Estimated by a model fitted to DFT

Bi2Se3(0001) covered by Ag3PS4(010) by surrogate r2SCAN+rVV10 -> separation work 0.3 J/m2
HfSe3(001) covered by PdSb2(110) by surrogate r2SCAN+rVV10 (remark: this method failed a lab check: work of separation) -> separation work 0.73 J/m2
TbHg(110) covered by Co2FeGa(100) by surrogate r2SCAN+rVV10 -> separation work 3.12 J/m2
Im-3m Mo(111) on Im-3m Cr(100) by surrogate r2SCAN+rVV10 -> separation work 3.98 J/m2
GaP(110) covered by CaO2(001) by surrogate r2SCAN+rVV10 -> separation work 1.75 J/m2
YNi2(110) covered by SrMg(110) by surrogate r2SCAN+rVV10 -> separation work 2.25 J/m2
PaN(100) covered by ZrSi2(021) by surrogate r2SCAN+rVV10 -> separation work 2.06 J/m2
YGe(001) covered by LaGa2(0001) by surrogate r2SCAN+rVV10 -> separation work 1.93 J/m2
ZrRh3(110) covered by ZrIr3(111) by surrogate r2SCAN+rVV10 -> separation work 4.4 J/m2
Ti3Al(0001) covered by Pt(100) by surrogate r2SCAN+rVV10 -> separation work 6.23 J/m2
I4/mmm KAgO(101) on Pnnm FeSe2(010) by surrogate r2SCAN+rVV10 -> separation work 0.43 J/m2
KSnAs(10-10) covered by Pd7Se2(001) by surrogate r2SCAN+rVV10 (remark: this method failed a lab check: work of separation) -> separation work 1.44 J/m2
ThGe(100) covered by AuZn(110) by surrogate r2SCAN+rVV10 -> separation work 1.91 J/m2
NiFe2O4(100) [spinel (110)] covered by CsGeI3(11-20) by surrogate r2SCAN+rVV10 -> separation work 0.62 J/m2
Sb(0001)–B-terminated MoB2(0001) interface by surrogate r2SCAN+rVV10 (remark: this method has passed no lab check, and failed one on pairs that react) -> ideal work of separation (W_sep) 0.82 J/m2
LaScO3(001) covered by SrSnO3(001) by surrogate r2SCAN+rVV10 -> separation work 3.1 J/m2
Sr2NBr(10-14) covered by Ag(110) by surrogate r2SCAN+rVV10 (remark: this method failed a lab check: work of separation) -> separation work 1.09 J/m2
Pmn21 Cu2HgSiSe4(010) on I4/mmm Bi2O2Se(101) by surrogate r2SCAN+rVV10 -> separation work 0.4 J/m2
TmIn3(110) covered by TbTe(100) by surrogate r2SCAN+rVV10 -> separation work 1.1 J/m2
WS2(0001) covered by NbIr(110) by surrogate r2SCAN+rVV10 (remark: this method failed a lab check: work of separation) -> separation work 1.6 J/m2
Mg(0001) on CoSi2(110) (fluorite structure) by surrogate r2SCAN+rVV10 (remark: this method has passed no lab check, and failed one on pairs that react) -> ideal work of separation (W_sep) 2.19 J/m2
GaP(100) covered by ScSb(100) by surrogate r2SCAN+rVV10 (remark: this method failed a lab check: work of separation) -> separation work 0.72 J/m2
TlInSe2(100) covered by NbRu(101) by surrogate r2SCAN+rVV10 (remark: this method failed a lab check: work of separation) -> separation work 1.89 J/m2
CoAl(110) on PdCoO2(01−12) (delafossite structure) by surrogate r2SCAN+rVV10 (remark: this method has passed no lab check, and failed one on pairs that react) -> ideal work of separation (W_sep) 2.67 J/m2